crystal  method  remark  static relative permittivity
amorphous Ag37Y16Si9Te38  ML-r2SCAN  a learned potential made the glass  20.1
amorphous Hf75Sb13Zr12 oxide  ML-r2SCAN  a learned potential made the glass  18.7